Machine-learning estimates, not calculations

According to ML-estimated r2SCAN+rVV10, cubic Cs(111) grown on hexagonal Nb4AlC3(0001) has a work of separation (WoS) of 0.67 J/m^2.

According to ML-estimated r2SCAN+rVV10, cubic TiW(110) [bcc (110)] grown on orthorhombic TiB(001) has a work of separation (WoS) of 4.83 J/m^2.

According to ML-estimated r2SCAN+rVV10, P63/mmc Ti(10-10) on P-31m Ta2N(11-2-1) has a work of separation (WoS) of 4.8 J/m^2.

According to ML-estimated r2SCAN+rVV10, cubic Pt(100) grown on tetragonal TaNi2(001) has a work of separation (WoS) of 5.1 J/m^2.

According to ML-estimated r2SCAN+rVV10, hexagonal Nb3Se4(10-10) grown on tetragonal CuGaSe2(101) (remark: this method failed a lab check: work of separation) has a work of separation (WoS) of 0.92 J/m^2.

At the ML-estimated r2SCAN+rVV10 level, rhombohedral Pt3Te4(0001) grown on hexagonal PtSn(10-10) shows a work of separation (WoS) of 0.74 J/m^2.

At the ML-estimated r2SCAN+rVV10 level, Fm-3m Pd(111) on I4/m Ta4N5(100) shows a work of separation (WoS) of 3.39 J/m^2.

At the ML-estimated r2SCAN+rVV10 level, P6/mmm BaAg5(11-21) on Pm-3m TlCl(110) (remark: this method failed a lab check: work of separation) shows a work of separation (WoS) of 0.77 J/m^2.

According to ML-estimated r2SCAN+rVV10, W(110) [Im-3m] grown on cubic HfN(100) has a work of separation (WoS) of 3.67 J/m^2.

According to ML-estimated r2SCAN+rVV10, tetragonal VNi3(101) grown on cubic YRh2(110) has a work of separation (WoS) of 4.75 J/m^2.

According to ML-estimated r2SCAN+rVV10, tetragonal Ti2N(111) grown on hexagonal CdBr2(0001) [4H polytype] (remark: this method failed a lab check: work of separation) has a work of separation (WoS) of 1.42 J/m^2.

At the ML-estimated r2SCAN+rVV10 level, Pmn21 WTe2(001) on Pm-3m MgAg(111) shows a work of separation (WoS) of 0.82 J/m^2.